Estimates only: a machine-learned model predicted what each named method would give, and no value below is a calculation or measurement. Some random noise has been added.

Within the estimated HSE06 approximation, the binding energy (neutral pair relative to its separate neutral parts, positive if bound) for vanadium occupying one Si site with substitutional Au on the Si site as its nearest neighbour in SiGe (F-43m) takes the value 1.27 eV.
This section concerns vanadium substituting for Si with Sn occupying one Si site as its nearest neighbour in SiGe (remark: all defects neutral), whose defect-pair binding energy in estimated HSE06 is 0.3 eV.
Here the capture energy (drop in energy on adding one neutral interstitial to the neutral cluster) for the complex formed when the Co_i defect joins a monovacancy with three Al substituted in its first shell in germanium is given by estimated HSE06 as 2.5 eV.
The pair binding energy (neutral charge states, negative if unbound) obtained with estimated HSE06 for the 1NN complex of the Ga_Si substitutional defect with a single Sn atom replacing Si in SiGe is about 0.25 eV.
The predicted overall cluster binding energy (all species neutral, positive when more stable than the fully separated parts) for the AlSb2V complex in Si, using estimated HSE06, is 4.9 eV.
With the estimated HSE06 functional, the interstitial-to-cluster binding energy for the complex formed when an extra Cl atom between lattice sites joins the Mg3V cluster in germanium (remark: all defects neutral) works out to 4.60 eV.
